Surrogate-model predictions for possibly hypothetical materials (not calculations)

With ML-r²SCAN+rVV10, we obtain for a-SiO₂-La₂O₃-TiO₂ (20.2 mol% TiO₂ and 12.4 mol% La₂O₃, balance SiO₂) (remark: a learned potential made the glass) a material density of 3.58 g/cm3.

With ML-r²SCAN+rVV10, we obtain for a-Ge₅₅Nb₃₇As₈ (remark: a learned potential made the glass) a material density of 7.00 g/cm3.

With ML-r²SCAN+rVV10, we obtain for a-Se₅₈Te₃₃P₉ (remark: a learned potential made the glass) a material density of 4.71 g/cm3.

Calculations on amorphous Sb22As26P27Te25 with ML-r²SCAN+rVV10 (remark: a learned potential made the glass) yield a material density of 5.12 g/cm3.

With ML-r²SCAN+rVV10, we obtain for a-Al₂O₃-B₂O₃-SiO₂ (37.4 mol% SiO₂ and 19.5 mol% B₂O₃, balance Al₂O₃) (remark: a learned potential made the glass) a material density of 2.58 g/cm3.

With ML-r²SCAN+rVV10, we obtain for amorphous Si41As37Bi22 oxide (remark: a learned potential made the glass) a material density of 4.46 g/cm3.

Calculations on a-Se₃₇Sb₂₃As₂₀Te₂₀ with ML-r²SCAN+rVV10 (remark: a learned potential made the glass) yield a material density of 5.20 g/cm3.

With ML-r²SCAN+rVV10, we obtain for a-Ta₂O₅-MgO (37 mol% Ta₂O₅, balance MgO) (remark: a learned potential made the glass) a material density of 6.56 g/cm3.